According to ML-r²SCAN with HSE06 band edges, a native oxygen interstitial (O_i) in orthorhombic Fe2GeO4 in Pnma, no. 62 (at the allowed chemical potentials that minimize its formation energy) (remark: further charges may be stable) has a formation energy ΔEf with the Fermi level at the center of the bandgap of 1.4 eV.

According to ML-r²SCAN+rVV10, orthorhombic Al7AcO8Te2Se2 in Amm2, no. 38 has an estimated band-gap energy of 2.4 eV.

At the ML-r2SCAN level, SrCo2B2 in I4/mmm shows an incompressibility of 107 GPa.

According to ML-r²SCAN with HSE06 band edges, a ScIr/AlGaN2(0001) stack (remark: this method failed a lab check) has an Ec − EF at the interface of 1.3 eV.

According to ML-r2SCAN, monoclinic BiGd2AlO6 in Cc, no. 9 has an electronic contribution to the dielectric constant from r2SCAN of 4.7.

At the ML-r2SCAN level, ZrIr3 on CdTe(110) shows a specific interface energy γi of 1.0 J/m².

According to ML-r2SCAN, monoclinic CaMgY3N5 in C2/m, no. 12 has an incompressibility of 138 GPa.

According to ML-PBE0, C on O's site in HfO2 in P21/c (remark: further charges may be stable) has an E(0/-) - E_VBM of 3.6 eV.

According to ML-r²SCAN with HSE06's shift, amorphous Hf78La15Sr7 oxynitride with 34% N (remark: a learned potential made the glass; this method failed a lab check) has an estimated Tauc bandgap Eg of 3.5 eV.

According to ML-r2SCAN, the Ag host with Tl solute at T = 700 K has a ΔG_seg (bulk → GB) of -0.2 eV.

According to ML-PBEsol, trigonal Cs2K16Cu3Se2Cl3 in P3m1, no. 156 has a ρ(300 K) of 18 μΩ·cm.

At the ML-r2SCAN level, tetragonal Ir2MnSi in I4/mmm, no. 139 shows an estimated band-gap energy of 0.0 eV.

At the ML-HSE06 + spin-orbit coupling level, the GaAsSb (Sb fraction 0.75)/InGaAs (In fraction 0.3125) interface, (001) orientation, at the in-plane lattice constant of GaSb (remark: this method failed a lab check) shows an Ev(GaAs0.25Sb0.75) - Ev(In0.3125Ga0.6875As) of 0.3 eV.

According to ML-r2SCAN, the Zn_Ta–Ta_Zn double antisite in tetragonal TaPt9Zn2 in P4/mmm, no. 123 (charge: 0) has a site-exchange energy for two neighboring atoms of 0.1 eV.

According to ML-HSE06, Li2Mg3PdO6 in C2/m has an estimated band-gap energy of 3.7 eV.

According to ML-HSE06, tetragonal Ba3Lu2O5F2 in I4/mmm, no. 139 has an estimated band-gap energy of 5.0 eV.